Zn5Te4S in Imm2, S on Zn's site by ML-r2SCAN+rVV10 with HSE06 band edges (remark: further charges may be stable) -> E(0/-) - E_VBM 1.0 eV
amorphous Nb37Si35Ge18Hf10 oxide by ML-r2SCAN+rVV10 (remark: a learned potential made the glass) -> Young's modulus E 61 GPa
indium arsenide/In0.125Ga0.875As0.125Sb0.875 (substrate: GaSb(110)) by ML-HSE06 with spin–orbit coupling (remark: this method failed a lab check) -> VBO (InAs relative to In0.125Ga0.875As0.125Sb0.875) -0.6 eV
WIn6O12 in R-3, Sn_In by ML-r2SCAN with HSE06 band edges (remark: further charges may be stable) -> E(+/0) - E_VBM 3.6 eV
(TiO2)0.529(Ta2O5)0.243(Y2O3)0.228 glass by ML-r2SCAN (remark: a learned potential made the glass) -> static relative permittivity εr 22
bilayer of SrAl2S4 by ML-r2SCAN+rVV10 (remark: this method failed a lab check) -> ideal work of separation 0.29 J/m2
Au4Ru in R-3m by ML-r2SCAN -> formation energy from the elements 0.1 eV/atom
In0.375Ga0.625As0.125Sb0.875/gallium arsenide (substrate: GaAs0.25Sb0.75(001)) by ML-HSE06 with spin–orbit coupling (remark: this method failed a lab check) -> CBO (GaAs relative to In0.375Ga0.625As0.125Sb0.875) -0.4 eV
Au7InSeS7O24 in P2_1 by ML-r2SCAN+U (remark: without LO-TO splitting) -> maximum zone-center phonon frequency (no LO-TO splitting) 1264 cm-1
ZrTiMn3Ni in R3, (01-15) surface by ML-r2SCAN -> E_vac − EF 3.9 eV
Cr2AlCaO8 in I-4m2 by ML-HSE06 -> predicted energy band gap 1.4 eV
Sc4NbAl3 in P4/mmm by ML-r2SCAN -> B0 86 GPa
Sr2GeO4 in P-3m1 by ML-HSE06, on the structure from r2SCAN -> high-frequency dielectric constant (HSE06) 2.9
film of crystalline aluminum nitride on a-ZrO2, interfacial oxygen 4.5 nm⁻² by ML-r2SCAN (remark: a learned potential made the glass; this method failed a lab check) -> effective work function 4.0 eV
ordered In0.4Al0.6As in I-4m2 by ML-r2SCANh (remark: without LO-TO splitting) -> maximum zone-center phonon frequency (no LO-TO splitting) 378 cm-1
trigonal lanthanum oxysulfide (0001)/rhombohedral SrNiF6(11-20) interface by ML-r2SCAN+rVV10 with HSE06 band edges -> VBO (La2O2S relative to SrNiF6) 3.1 eV